Machine-learning estimates, not calculations

Within surrogate r2SCAN+rVV10, a platinum(111)/germanium monosulfide (100) stack (remark: this method failed a lab check: work of separation) is found to have a work of separation of 1.75 J/m².
I4/m Ti5Se4(110) on Pm-3n Mo3Ge(100) was studied in surrogate r2SCAN+rVV10, where its work of separation equals 1.97 J/m².
Within surrogate r2SCAN+rVV10, Fm-3m Al(110) on Pm-3n Nb3Sn(110) is found to have a work of separation of 4.39 J/m².
a beryllium(0001)/strontium hafnate (010) stack was studied in surrogate r2SCAN+rVV10 (remark: this method failed a lab check: work of separation), where its work of separation equals 1.21 J/m².
P-3m1 Ta2C(0001) on P4/nmm CaHCl(001) was studied in surrogate r2SCAN+rVV10 (remark: this method failed a lab check: work of separation), where its work of separation equals 0.41 J/m².
Within surrogate r2SCAN+rVV10, rhodium(111) deposited on Al-terminated Nb₂AlC(0001) (211 MAX type) (remark: this method has passed no lab check, and failed one on pairs that react) is found to have a work of separation of 5.19 J/m².
Within surrogate r2SCAN+rVV10, a BaAg₂(011)/hexagonal niobium nitride (101̄0) stack is found to have a work of separation of 1.53 J/m².
a strontium(101̄1)/palladium silicide (101̄0) stack was studied in surrogate r2SCAN+rVV10, where its work of separation equals 2.19 J/m².
a Hf₃AlN(021)/Pd₃Sn(110) stack was studied in surrogate r2SCAN+rVV10, where its work of separation equals 4.18 J/m².
Within surrogate r2SCAN+rVV10, a tantalum hemicarbide (0001)/holmium(101̄1) stack is found to have a work of separation of 3.35 J/m².
a nickel nitride (101̄1)/ScPt₃(100) stack was studied in surrogate r2SCAN+rVV10, where its work of separation equals 4.08 J/m².
Within surrogate r2SCAN+rVV10, C2/m TiO(001) on I41/amd ScVO4(110) (remark: this method failed a lab check: work of separation) is found to have a work of separation of 2.62 J/m².
Within surrogate r2SCAN+rVV10, a zirconium ditelluride (0001)/beryllium silicon nitride (010) stack (remark: this method failed a lab check: work of separation) is found to have a work of separation of 0.35 J/m².
P63/mmc Ti2AlN(0001) on P63/mmc SrAgP(0001) was studied in surrogate r2SCAN+rVV10 (remark: this method failed a lab check: work of separation), where its work of separation equals 2.93 J/m².
a ruthenium diboride (100)/Pd₅B₂(201) stack was studied in surrogate r2SCAN+rVV10, where its work of separation equals 3.6 J/m².
Within surrogate r2SCAN+rVV10, I4/mmm MoSi2(001) on Pm-3m YZn(100) is found to have a work of separation of 3.68 J/m².
a copper dialuminide (101)/TbMg(100) stack was studied in surrogate r2SCAN+rVV10, where its work of separation equals 2.67 J/m².
silver(001) deposited on niobium pentoxide (100) (B-type pentoxide type) was studied in surrogate r2SCAN+rVV10 (remark: this method failed a lab check: a work of adhesion's change between two substrates), where its work of separation equals 0.87 J/m².
Within surrogate r2SCAN+rVV10, Fm-3m Co2FeAl(111) on C2/m TaSb2(001) is found to have a work of separation of 4.21 J/m².
a copper monotelluride (001)/yttrium diboride (101̄0) stack was studied in surrogate r2SCAN+rVV10, where its work of separation equals 1.84 J/m².
Within surrogate r2SCAN+rVV10, P63/mmc Er(10-10) on I4/mcm W5Si3(101) is found to have a work of separation of 3.68 J/m².
Within surrogate r2SCAN+rVV10, a zinc tin antimonide (100)/cadmium tin arsenide (100) stack is found to have a work of separation of 1.44 J/m².
an aluminum(100)/TmIn₃(100) stack was studied in surrogate r2SCAN+rVV10, where its work of separation equals 1.8 J/m².
Within surrogate r2SCAN+rVV10, a TiRu(110)/BaNb₇O₉(001) stack is found to have a work of separation of 2.22 J/m².